orthorhombic SrSnSi₂O₆ (Cmcm, orthorhombic)
functional: ML-r²SCAN
infrared intensity sum: 7873 km/mol

monoclinic Cu₂ZnIn₂Se₅ (Cm, monoclinic)
functional: ML-r²SCAN
infrared intensity sum: 1342 km/mol

cubic CsCaF₃ (cesium calcium fluoride) (Pm3̄m, cubic)
functional: ML-r²SCAN
infrared intensity sum: 1162 km/mol

monoclinic K₆HBr₃Cl₂ (C2/c, monoclinic)
functional: ML-r2SCAN+rVV10 and r2SCAN
infrared intensity sum: 2153 km/mol

trigonal Ba₄ZnNi₂O₉ (P321, trigonal)
functional: ML-PBEsol+U
infrared intensity sum: 8934 km/mol

triclinic OsAs₂Se (P1, triclinic)
functional: ML-r2SCAN and PBEsol+U
infrared intensity sum: 797 km/mol

monoclinic CdCr₂Se₄ (cadmium chromium selenide) (P2/m, monoclinic)
functional: ML-r2SCAN and HSE06
infrared intensity sum: 1566 km/mol

orthorhombic Rb₂SnAs₂ (Ibam, orthorhombic)
functional: ML-r2SCAN+rVV10 and r2SCAN
infrared intensity sum: 718 km/mol